Estimated by a model fitted to DFT

monoclinic HfO2 [P21/c], interstitial Mn next to interstitial Ni | ML-predicted HSE06 | binding energy (positive if they attract) (Mn_i(0) + Ni_i(0) → Mn_i–Ni_i(0)) 0.48 eV
sapphire (Al₂O₃), Fe_Al–Cuᵢ | ML-predicted HSE06 | binding energy (positive if they attract) (Fe_Al(0) + Cu_i(+2) → Fe_Al–Cu_i(+2)) 0.39 eV
4H-SiC [P63mc], Cl on C's site next to Sc on Si's site | ML-predicted HSE06 | binding energy (positive if they attract) (between neutral defects) 3.44 eV